Machine-learning estimates, not calculations

We ran ML-predicted HSE06 on a complex of As replacing an O atom and an extra, interstitial Co atom in monoclinic HfO2 [P21/c] (remark: shallow levels aren't counted) and found that its +2/+1 ionization level above the VBM is 2.17 eV.
We ran ML-predicted r2SCAN on N(Si) diffusing via V(Si) carrying total charge +3 in SiC (4H) and found that its energy barrier for diffusion (excluding formation) is 6.22 eV.
When Re on Ga's site next to interstitial N in zinc-blende GaSb is calculated with estimated HSE06, the energy released by the reaction Re_Ga(+1) + N_i(-1) → Re_Ga–N_i(0) is 0.69 eV.
When the first-neighbour pair formed by one Cu atom in an interstitial position and the Cl-on-O substitution in wurtzite ZnO is calculated with surrogate HSE06 (remark: shallow levels aren't counted), the +3/+2 level, VBM-referenced is 0.35 eV.